Approximate values from a learned model for known or invented materials (not first-principles results)

ML-r2SCAN run on As₂CoO₆(112̄1) surface (space group P3̄1m), from the bulk band edges finished: ionization potential = 7.61 eV
ML-r2SCAN+rVV10 run on niobium(110) deposited on gallium phosphate (011̄2) (berlinite type) (remark: this method failed a lab check) finished: work of separation = 2.21 J/m²
ML-r2SCAN run on Al₃Mg₂O₁₂Ru₂Ti (space group Cm) finished: hole mass = 6.5 m_e
ML-HSE06 run on Tl2C9SN8 (space group P21/c) finished: estimated band gap = 4.00 eV
ML-r2SCAN+rVV10 with HSE06 band edges run on magnesium diboride (101̄0) (P6/mmm)/Sr₃SiO(100) (Pnma) interface (remark: this method failed a lab check) finished: electron barrier = 0.83 eV
ML-r2SCAN+rVV10 run on BaMgS₄Si (space group P2₁/m) finished: bulk modulus = 39.3 GPa
ML-r2SCAN+rVV10 run on ErAuSn(110) (F4̄3m)/aluminum arsenide (110) (F4̄3m) interface (remark: this method failed a lab check) finished: work of separation = 1.39 J/m²
ML-HSE06 run on cesium indium chloride (Cs₃InCl₄) (space group Cmmm) finished: estimated band gap = 4.28 eV
ML-r2SCANh run on Ag₃AsCu₂O₆ (space group C2/m) finished: formation energy = -0.76 eV per atom
ML-r2SCAN run on C₁₀H₈I₃InO₂ (space group P1̄), hydrogen–indium anti-site defect pair, charge: 0 finished: energy to exchange two nearby atoms = 2.02 eV
ML-HSE06 run on indium gallium telluride (InGaTe₃) (space group P2₁/c), tin on the gallium site (remark: further charges may be stable) finished: transition level above valence band (+1/0) = 0.81 eV
ML-r2SCAN run on Au₂Ca₂Fe₁₀Ga₆Sn(013) surface (space group Pm) finished: surface energy = 1.29 J/m²
ML-r2SCAN with HSE06's shift run on hafnium aluminum silicon oxynitride glass (Al/(Hf+Al+Si) = 0.26, Si/(Hf+Al+Si) = 0.21, N/(N+O) = 0.28) (remark: a learned potential made the glass; this method failed a lab check) finished: estimated Tauc gap = 4.15 eV
ML-r2SCAN+U+rVV10 run on phosphorus oxynitride (space group Pca2₁) finished: estimated band gap = 5.76 eV
ML-r2SCAN run on Sc₂CoZn intermetallic (space group Fm3̄m) finished: plasma frequency = 4.14 eV
ML-r2SCAN with HSE06 band edges run on gallium nitride (0001) covered by CaGe (remark: this method failed a lab check) finished: electron barrier = 0.63 eV
ML-r2SCAN run on HfMgO₆P₂ (space group R3̄), neutral oxygen vacancy, in the oxygen-rich limit finished: formation energy = 5.14 eV
ML-r2SCAN run on H in Pt at 650 K finished: free energy of segregation to grain boundaries = -0.13 eV
ML-r2SCAN run on gallium yttrium sulfide (GaY₃S₆) (space group P2₁/m) finished: hole mass = 0.94 m_e
ML-r2SCAN run on Ag3Sn (space group Cmcm), Sn and Ag on each other's sites, charge: 0 finished: energy to exchange two nearby atoms = 0.56 eV
ML-r2SCAN run on Gd₆Mg₉Mn₂In₄ intermetallic (space group I4̄m2) finished: plasma frequency = 1.91 eV
ML-HSE06 run on As₆F₁₀Mn₅O₃ (space group C2/m) finished: electronic permittivity = 3.86
ML-r2SCAN run on YCoGe3 (space group I4mm), Y and Co on each other's sites, charge: 0 finished: energy to exchange two nearby atoms = 4.27 eV
ML-r2SCAN, quasi-harmonic to first order run on cerium yttrium tantalum oxide (CeYTa₆O₁₂) (space group Cc) finished: mean linear thermal expansion at 300 K by r2SCAN = 5.2 10⁻⁶/K
ML-r2SCAN+rVV10 run on monolayer WSSe (Se side down) on NbSe2 finished: unrelaxed work of separation = 0.32 J/m²
ML-r2SCAN+D3 run on Ga₀.₁₂Te₀.₃₅Se₀.₅₃ glass (remark: a learned potential made the glass) finished: estimated gap without tail states = 1.03 eV
an ML model of a dielectric-dependent hybrid with spin–orbit coupling run on CaHfO3/Ba0.5Sr0.5Hf0.25Sn0.75O3 on BaSn0.5Ge0.5O3(001) (remark: this method failed a lab check) finished: electron barrier from the first layer into the second = -1.68 eV
an ML model of a learned potential run on gallium titanium oxynitride glass (Ti/(Ga+Ti) = 0.23, N/(N+O) = 0.39) finished: density = 4.52 g/cm³
ML-r2SCAN run on lead indium titanium sulfide (PbInTiS₄) (space group Pnma), (102) slab finished: work function = 4.76 eV
ML-r2SCAN run on amorphous SiO2/HfO2 with an oxide layer of 75% Po and 25% Tc (remark: a learned potential made the glass; this method failed a lab check; the HfO2 is largely crystalline) finished: threshold shift = -0.753 V
ML-r2SCAN run on Mn₂FeCo₂Pt₇ intermetallic (space group Cmcm) finished: estimated band gap = 0.00 eV
ML-r2SCAN run on SrTiO3 (space group P4mm), (210) surface finished: ionization potential = 5.87 eV